Q: What does ML-r²SCAN, quasi-harmonic to first order give for EuAl<sub>2</sub>AmO<sub>6</sub> [Imm2, orthorhombic]?
A: The mean linear thermal expansion at 300 K by r2SCAN is 8.2 10⁻⁶/K.

Q: What does ML-r²SCAN, quasi-harmonic to first order give for SrCa<sub>5</sub>Ce<sub>2</sub>PdO<sub>11</sub> [Pbam, orthorhombic]?
A: The mean linear thermal expansion at 300 K by r2SCAN is 12.2 10⁻⁶/K.

Q: What does ML-r²SCAN, quasi-harmonic to first order give for Al<sub>3</sub>V<sub>12</sub>Rh<sub>3</sub>AuC<sub>3</sub> [Pm, monoclinic]?
A: The mean linear thermal expansion at 300 K by r2SCAN is 7.4 10⁻⁶/K.

Task: estimate the ML-r²SCAN, quasi-harmonic to first order result for ordered CdGe<sub>0.5</sub>Si<sub>0.5</sub>F<sub>2</sub> [Imm2, orthorhombic].
Answer: mean linear thermal expansion at 300 K by r2SCAN 18.3 10⁻⁶/K

Task: estimate the ML-r²SCAN, quasi-harmonic to first order result for HgZn3S4 [P-43m].
Answer: mean linear thermal expansion at 300 K by r2SCAN 7.0 10⁻⁶/K

Task: estimate the ML-r²SCAN, quasi-harmonic to first order result for Cr2GeO4 [Pmn21].
Answer: mean linear thermal expansion at 300 K by r2SCAN 7.6 10⁻⁶/K

Task: estimate the ML-r2SCAN result for LiAgGeO<sub>2</sub> [Cm, monoclinic].
Answer: mean linear thermal expansion at 300 K 14.3 ppm/K

Q: What does ML-r2SCAN give for ordered Mg<sub>1.5</sub>Zn<sub>0.5</sub>IrO<sub>4</sub> [C2/c, monoclinic]?
A: The mean linear thermal expansion at 300 K is 6.5 ppm/K.